Surrogate-model predictions

ML-predicted r²SCAN+rVV10 run on Fm-3m ZrC(100) on Pna21 BeSiN2(100) (remark: this method failed a lab check: work of separation) finished: work of separation = 1.79 J/m²
ML-predicted r²SCAN+rVV10 run on Sr₂Si(100) with a Ru₂Si(001) overlayer (remark: this method failed a lab check: work of separation) finished: work of separation = 1.95 J/m²
ML-predicted r²SCAN+rVV10 run on Mo₃Ge(111) with a MnIr(110) overlayer finished: work of separation = 4.4 J/m²
ML-predicted r²SCAN+rVV10 run on SrCaSi(001) with a CuTe(001) overlayer (remark: this method failed a lab check: work of separation) finished: work of separation = 1.08 J/m²
ML-predicted r²SCAN+rVV10 run on ZnSe(110) with a Pd₄S(100) overlayer (remark: this method failed a lab check: work of separation) finished: work of separation = 1.47 J/m²
ML-predicted r²SCAN+rVV10 run on SiC₂N₄(100) with a Na₂PtO₂(010) overlayer finished: work of separation = 0.76 J/m²
ML-predicted r²SCAN+rVV10 run on ThS₂(011) with a CoPt(100) overlayer (remark: this method failed a lab check: work of separation) finished: work of separation = 2.08 J/m²
ML-predicted r²SCAN+rVV10 run on Ti₅Si₄(001) with a TiN(100) overlayer finished: work of separation = 2.47 J/m²
ML-predicted r²SCAN+rVV10 run on Sc₅Ge₃(0001) with a ScTe(101̄0) overlayer finished: work of separation = 1.13 J/m²
ML-predicted r²SCAN+rVV10 run on P63/mcm Hf5Al3N(10-10) on P-4m2 Ga2AsP(112) [zincblende (110)] (remark: this method failed a lab check: work of separation) finished: work of separation = 2.12 J/m²
ML-predicted r²SCAN+rVV10 run on Pm-3m ZrRu(100) on Fd-3m MgAl2O4(100) (remark: this method failed a lab check: work of separation) finished: work of separation = 2.82 J/m²
ML-predicted r²SCAN+rVV10 run on GaAs(110) with a WC(101̄0) overlayer (remark: this method failed a lab check: work of separation) finished: work of separation = 1.66 J/m²
ML-predicted r²SCAN+rVV10 run on Im-3m Cs(110) on Pm-3m CoGa(110) finished: work of separation = 0.96 J/m²
ML-predicted r²SCAN+rVV10 run on HoTl(110) with a CoB(210) overlayer finished: work of separation = 2.97 J/m²
ML-predicted r²SCAN+rVV10 run on Pt(100) with a HfN(100) overlayer finished: work of separation = 4.71 J/m²
ML-predicted r²SCAN+rVV10 run on TaSe₃(001) with a CoSn₂(101) overlayer finished: work of separation = 0.63 J/m²